Estimated by a model fitted to DFT

With ML-estimated r²SCAN+rVV10, we obtain for rhombohedral CsGeI₃(112̄0)/orthorhombic BaI₂(101) an interfacial work of separation of 0.26 J/m².

With ML-estimated r²SCAN+rVV10, we obtain for Imm2 Cu2GeTe3(121) on P213 CoSi(110) an interfacial work of separation of 1.38 J/m².

Calculations on orthorhombic Pd₃B(001)/orthorhombic YGe(010) with ML-estimated r²SCAN+rVV10 yield an interfacial work of separation of 2.73 J/m².

With ML-estimated r²SCAN+rVV10, we obtain for orthorhombic SrBi₂Ta₂O₉(100)/cubic GaAs(100) an interfacial work of separation of 1.69 J/m².